# Predictions of a model fitted to DFT

We ran ML-DFT-r2SCAN on NaZnYS₃ (sodium zinc yttrium sulfide) (space group Cc) and found that its εs is 12.

When HAsS₂ (space group C2/c) is calculated with ML-DFT-r2SCAN, the optical permittivity ε_opt is 5.0.